A fitted model's guesses for known or invented materials:

Within ML-DD-RSH-CAM, a Te interstitial (Te_{i}) in BNa2RbTe3 (space group #59) (remark: further charges may be stable) is found to have a transition level above valence band (0/-1) of 2.13 eV.

Al3BiTe3(110) surface (space group #20) was studied in ML-r2SCAN+rVV10, where its surface energy equals 0.50 J/m².

Within ML-DFT (r2SCAN), a-N0.4Si0.31Mo0.29 (2.756 g/cm3) (remark: a learned potential made the glass) is found to have a static dielectric constant of 12.7.

Within ML-hybrid DFT (HSE06), F4Fr2Ni (space group #139) is found to have a predicted band gap of 5.92 eV.

Within ML-DFT (r2SCAN), BrInO8S2 (space group #12) is found to have a predicted band gap of 2.92 eV.

Ni7Sc(110) surface (space group #225) was studied in ML-DFT (r2SCAN), where its work function equals 4.08 eV.

A Hf interstitial (Hf_{i}) in t-HfO2 was studied in ML-hybrid DFT (HSE06) (remark: further charges may be stable), where its transition level above valence band (+1/0) equals 4.83 eV.

F4IKRb2TeZr (space group #107) was studied in ML-hybrid DFT (HSE06), where its predicted band gap equals 3.90 eV.

the Hf (0001)–Mg2SiO4 (100) interface was studied in ML-r2SCAN+rVV10 with HSE06 band edges, where its electron barrier equals 2.26 eV.

Al7GdNb8O32 (space group #6) was studied in ML-DFT (r2SCAN) (remark: without LO-TO splitting), where its highest zone-center phonon frequency equals 941 cm⁻¹.

the MgS/GeSn (Sn content 3.125%) interface, (001) orientation, at the in-plane lattice constant of InP was studied in ML-HSE06 + spin-orbit coupling (remark: this method failed a lab check), where its hole barrier from the first layer into the second equals -2.36 eV.

TaPt3/4H-SiC (000-1) was studied in ML-r2SCAN with HSE06 band edges (remark: this method failed a lab check), where its electron barrier equals 1.09 eV.

MgInSb2Se4Cl3 (space group C2/c) was studied in ML-DFT (r2SCAN), where its bulk modulus equals 20.4 GPa.

a-Te0.83Ge0.12Ag0.05 was studied in ML-r2SCAN+rVV10 (remark: a learned potential made the glass), where its formation energy equals 0.10 eV/atom.

Within ML-r2SCAN+rVV10 with HSE06 band edges, cubic Si (100) on top of cubic SiC2N4 (111) is found to have a valence offset (film less substrate) of 2.48 eV.

Within ML-r2SCAN+rVV10, As4Se3S3 (space group Cm) is found to have a predicted band gap of 0.88 eV.